Neural-network predictions:

ML-r2SCAN+rVV10 run on TlGePO₆ (P3̄1c) finished: total magnetic moment per atom = 0.000 Bohr magnetons per atom
ML-r2SCAN+rVV10 run on Sb3Si (P-4m2) finished: estimated smallest direct band-gap energy Eg,dir = 0.45 eV
ML-r²SCAN run on BaMg₃Fe₃Si₂B₄₂ (R3̄m), (123̄5) surface finished: tensile surface stress τ averaged over in-plane directions = 0.55 N/m
ML-r²SCAN run on Hf₂IrZn₆ (P6/mmm) finished: CIELAB lightness = 76.7